# Learned estimates of DFT results for known or invented materials (not simulated directly)

| Compound | Symmetry | Functional | Remark | Result |
|---|---|---|---|---|
| CaLi₂Al₂ | I4/mmm | ML-r²SCAN | - | lowest bulk plasmon energy 11.8 eV |
| MoPd₆Al | P4/mmm | ML-r²SCAN | - | spontaneous magnetization 0.045 T |
| amorphous Ta₀.₆₁Hf₀.₂₁Zn₀.₀₉Zr₀.₀₉Ox | - | ML-r2SCAN+rVV10 | a learned potential made the glass | average bond distance 2.018 Å |
| Ba₃Rh₃Sn | Cmcm | ML-r²SCAN | - | daylight transmittance of a 10 nm film 28.0 % |